Crystal  Theory  Electron Schottky barrier [eV]
CuAu(101) bonded to lithium metasilicate (100)  ML-r2SCAN+rVV10 with HSE06 band edges  3.9
zinc(0001) bonded to zinc tungstate (010)  ML-r2SCAN+rVV10 with HSE06 band edges  0.5